Surrogate-model predictions

alpha-quartz germanium(IV) oxide in P3121, N_{i}–In_{Ge} center by surrogate HSE06 hybrid DFT → Eb (positive if bound) for (In_{Ge}–N_{i})^•• formed from In_{Ge}^× + N_{i}^•• 1.29 eV
monoclinic hafnium(IV) oxide, Be_{i}–La_{Hf} center by ML-predicted HSE06 hybrid DFT → Eb (positive if bound) for (La_{Hf}–Be_{i})^• formed from La_{Hf}′ + Be_{i}^•• 0.7 eV
θ-Al2O3 in C2/m, Fe on Al's site next to interstitial Fe by ML-HSE06 hybrid DFT → Eb (positive if bound) for (Fe_{Al}–Fe_{i})′ formed from Fe_{Al}′ + Fe_{i}^× 0.78 eV
cubic Y2O3 in Ia-3, interstitial Fe next to interstitial N by ML-predicted HSE06 hybrid DFT → Eb (positive if bound) for (Fe_{i}–N_{i})^× formed from Fe_{i}^• + N_{i}′ 0.92 eV
Ge (germanium), N_{Ge}–Be_{Ge} center by surrogate HSE06 hybrid DFT → Eb (positive if bound) for (Be_{Ge}–N_{Ge})′ formed from Be_{Ge}′′ + N_{Ge}^• 1.03 eV
h-boron nitride, B_{i}–Y_{B} center by ML-estimated HSE06 hybrid DFT → Eb (positive if bound) for (Y_{B}–B_{i})^•• formed from Y_{B}^• + B_{i}^• 1.42 eV
CuAu-type In0.5Ga0.5As, Mg_{Ga}–Ge_{Ga} center, ordered alloy phase by ML-predicted HSE06 hybrid DFT → Eb (positive if bound) for (Ge_{Ga}–Mg_{Ga})^× formed from Ge_{Ga}^• + Mg_{Ga}′ 0.26 eV
GaP (gallium monophosphide), C_{i}–B_{Ga} center by ML-estimated HSE06 hybrid DFT → Eb (positive if bound) for (B_{Ga}–C_{i})^× formed from B_{Ga}^× + C_{i}^× 1.1 eV
InGaZnO4 (indium gallium zinc oxide) in P2/m, W_{In}–F_{O} center, ordered alloy phase by surrogate HSE06 hybrid DFT → Eb (positive if bound) for (F_{O}–W_{In})^•• formed from F_{O}^• + W_{In}^• -0.35 eV
bixbyite diindium trioxide, F_{O}–B_{In} center by ML-predicted HSE06 hybrid DFT → Eb (positive if bound) for (B_{In}–F_{O})^• formed from B_{In}^× + F_{O}^• 0.62 eV
monoclinic ZrO2 in P21/c, Ba on Zr's site next to Cu on Zr's site by estimated HSE06 hybrid DFT → Eb (positive if bound) for (Ba_{Zr}–Cu_{Zr})^× formed from Ba_{Zr}^× + Cu_{Zr}^× 1.76 eV
zinc-blende Si0.5Ge0.5, Mg_{Ge}–As_{Si} center, ordered alloy phase by ML-HSE06 hybrid DFT → Eb (positive if bound) for (As_{Si}–Mg_{Ge})^• formed from As_{Si}^• + Mg_{Ge}^× 0.86 eV
rutile (titanium(IV) oxide), Te_{O}–Sc_{Ti} center by ML-HSE06 hybrid DFT → Eb (positive if bound) for (Sc_{Ti}–Te_{O})^• formed from Sc_{Ti}′ + Te_{O}^•• 0.28 eV
wurtzite AlN in P63mc, Nb on Al's site next to Zn on Al's site by ML-predicted HSE06 hybrid DFT → Eb (positive if bound) for neutral defects 3.66 eV
beta-trisilicon tetranitride, Zr_{Si}–B_{Si} center by ML-predicted HSE06 hybrid DFT → Eb (positive if bound) for Fermi level in the middle of the gap 0.35 eV
beta-gallium sesquioxide in C2/m, Sr_{Ga}–In_{Ga} center by estimated HSE06 hybrid DFT → Eb (positive if bound) for (In_{Ga}–Sr_{Ga})^• formed from In_{Ga}^× + Sr_{Ga}^• 0.02 eV
Si (elemental silicon), Li_{i}–Fe_{i} center by ML-HSE06 hybrid DFT → Eb (positive if bound) for neutral defects 0.17 eV
quartz (silicon(IV) oxide) in P3221, P_{Si}–Ca_{Si} center by surrogate HSE06 hybrid DFT → Eb (positive if bound) for (Ca_{Si}–P_{Si})^•• formed from Ca_{Si}^• + P_{Si}^• 0.4 eV
tetragonal rutile tin(IV) oxide, Hf_{Sn}–F_{O} center by ML-predicted HSE06 hybrid DFT → Eb (positive if bound) for neutral defects 0.15 eV
diamond (carbon), Mn_{i}–Al_{C} center by estimated HSE06 hybrid DFT → Eb (positive if bound) for Fermi level in the middle of the gap 2.41 eV
4H-carborundum, Pt_{Si}–As_{C} center by surrogate HSE06 hybrid DFT → Eb (positive if bound) for neutral defects 2.75 eV
wurtzite ZnO in P63mc, Sn on Zn's site next to interstitial Mn by ML-estimated HSE06 hybrid DFT → Eb (positive if bound) for (Sn_{Zn}–Mn_{i})^••• formed from Sn_{Zn}^•• + Mn_{i}^• -0.94 eV
cubic BAs in F-43m, interstitial Cr next to interstitial Na by surrogate HSE06 hybrid DFT → Eb (positive if bound) for (Cr_{i}–Na_{i})^• formed from Cr_{i}^× + Na_{i}^• 0.43 eV
ZnSe (zinc monoselenide), Mn_{i}–Ga_{Zn} center by surrogate HSE06 hybrid DFT → Eb (positive if bound) for (Ga_{Zn}–Mn_{i})^× formed from Ga_{Zn}^• + Mn_{i}′ 0.76 eV
GaN (gallium mononitride), Co_{i}–Nb_{Ga} center by surrogate HSE06 hybrid DFT → Eb (positive if bound) for (Nb_{Ga}–Co_{i})^• formed from Nb_{Ga}^× + Co_{i}^• 0.53 eV
ordered Hf0.5Zr0.5O2 in Pc, Sc_{Hf}–I_{O} center, ordered alloy phase by ML-predicted HSE06 hybrid DFT → Eb (positive if bound) for (I_{O}–Sc_{Hf})^•• formed from I_{O}^••• + Sc_{Hf}′ 1.25 eV
GaAs (gallium monoarsenide), Co_{i}–Si_{As} center by surrogate HSE06 hybrid DFT → Eb (positive if bound) for Fermi level in the middle of the gap 0.48 eV
A-lanthanum sesquioxide, Zr_{La}–Ta_{La} center by ML-predicted HSE06 hybrid DFT → Eb (positive if bound) for Fermi level at the conduction band minimum 0.36 eV